# Machine-learning estimates for known or invented materials

crystal & space group & system & functional & remark & result \\
\hline
monoclinic NiPd$_3$Ge$_4$ & Pm & - & ML-r2SCAN meta-GGA & - & shear modulus 55 GPa \\
AlGaN$_2$(000$\bar{1}$) covered by ZrGa$_2$ & - & - & ML-r²SCAN with HSE06 band edges & this method failed a lab check & electron barrier 1.7 eV \\
Mg5Hf3 & P4/mmm & - & ML-r2SCAN meta-GGA & - & resistivity at 300 K 24 μΩ cm \\
C$_{70}$Si$_{20}$N$_{10}$ glass (density 2.118 g/cm³) & - & - & ML-r²SCAN+rVV10 & a learned potential made the glass & Young's modulus 171 GPa \\
tetragonal MgZnTe$_2$ (101) surface & I$\bar{4}$2d & - & ML-r2SCAN meta-GGA & - & ionization potential 5.6 eV \\
interface of BaSnO$_3$ with CaZr$_{0.75}$Ti$_{0.25}$O$_3$ on SrTiO$_3$(001) & - & - & an ML model of a dielectric-dependent hybrid + spin-orbit coupling & this method failed a lab check & electron barrier from the first layer into the second 1.7 eV \\
Ti$_{57}$H$_{27}$Si$_{16}$ glass (density 1.976 g/cm³) & - & - & ML-r²SCAN+rVV10 & a learned potential made the glass & Young's modulus 121 GPa \\
monoclinic CaCoSiO$_4$(OH) & C2 & - & ML-HSE06 hybrid DFT & - & electronic permittivity 3.6 \\
interface of AlAsSb (Sb content 12.5%) with Al$_{0.5625}$Ga$_{0.4375}$As$_{0.4375}$Sb$_{0.5625}$ on GaSb(001) & - & - & ML-HSE06 + spin-orbit coupling & this method failed a lab check & hole barrier from the first layer into the second -0.3 eV \\
F4Sc3Zr7Ir8Cu3Sn6Sb4 & Cm & - & ML-r2SCAN meta-GGA & - & electronic permittivity 16 \\
amorphous K74Si22Pb4 oxide & - & - & ML-r2SCAN meta-GGA & a learned potential made the glass & static dielectric constant 9 \\
film of Pd$_3$Zr on a-ZrO$_2$ & - & - & ML-r2SCAN meta-GGA & a learned potential made the glass; this method failed a lab check & effective work function 4.2 eV \\
TaCl$_2$ bilayer & - & - & ML-r²SCAN+rVV10 & this method failed a lab check & work of separation 0.24 J/m² \\
Hf12N13 & P2 & neutral N vacancy, N-rich & ML-r2SCAN meta-GGA & - & formation energy 3.5 eV \\
Co4S8IBr3O32 & I4/mmm & - & ML-r²SCAN+U & - & hole mass 13 m_e \\
FrK3Na8H24N12 & R-3 & - & ML-r²SCAN+rVV10 & - & hole mass 12 m_e \\
cubic calcium fluoride & Fm$\bar{3}$m & La dopant on a Ca site (La$_\text{Ca}$) & ML-r²SCAN with HSE06 band edges & further charges may be stable & transition level above valence band (+1/0) 8.3 eV \\
Si$_{0.65}$Al$_{0.35}$O$_{0.912}$N$_{0.608}$ glass & - & - & ML-r2SCAN meta-GGA & a learned potential made the glass & static dielectric constant 7.2 \\
orthorhombic GeY$_2$O$_6$ & Amm2 & - & ML-r²SCAN+U & - & formation energy -2.8 eV per atom \\
amorphous Ba0.6Hf0.4O1.4 on Ga2AsP & - & - & ML-r²SCAN with hybrid band edges & a learned potential made the glass; this method failed a lab check & electron barrier 1.3 eV \\
interface of BaZrO$_3$ with BiScO$_3$ on La$_{0.5}$Y$_{0.5}$Al$_{0.25}$Sc$_{0.75}$O$_3$(001) & - & - & an ML model of a dielectric-dependent hybrid + spin-orbit coupling & this method failed a lab check & electron barrier from the first layer into the second -0.4 eV \\
Ag8GeS6 & Pna21 & Ag vacancy & ML-HSE06 hybrid DFT & further charges may be stable & transition level above valence band (0/-1) 0.1 eV \\
cubic Ba$_4$Au (111) surface & Pm$\bar{3}$m & - & ML-r2SCAN meta-GGA & - & work function 2.4 eV \\
tetragonal Cu$_8$Mo$_{10}$As$_5$Pd$_{12}$ & P$\bar{4}$m2 & - & ML-r2SCAN meta-GGA & - & formation energy -0.1 eV per atom \\
Si(100) covered by ZrNi$_3$, with Te segregated at the interface & - & - & ML-r2SCAN meta-GGA & - & interface energy 0.5 J/m² \\
Mn$_2$NiSe$_4$ bilayer & - & - & ML-r²SCAN+rVV10 & this method failed a lab check & work of separation 0.47 J/m² \\
monoclinic RbHg$_2$Br$_5$ & P2$_1$/m & - & ML-r²SCAN+rVV10 & - & static dielectric constant 14 \\
tetragonal Ag$_2$ZnSnTe$_4$ & I$\bar{4}$ & - & ML-r²SCAN and r²SCAN+rVV10 & - & electronic permittivity 11 \\
SiGe(100) covered by Y$_2$C & - & - & ML-r²SCAN with HSE06 band edges & this method failed a lab check & electron barrier 0.3 eV \\
Ge$_{34}$As$_{15}$In$_{11}$Te$_{40}$ glass & - & - & ML-r2SCAN meta-GGA & a learned potential made the glass & static dielectric constant 27 \\
amorphous Fe61Mg10W23Pb6 & - & - & ML-r2SCAN meta-GGA & a learned potential made the glass & formation energy 0.3 eV/atom \\
Pd2As on AlSb(001) & - & - & ML-r²SCAN with HSE06 band edges & this method failed a lab check & electron barrier 1.0 eV \\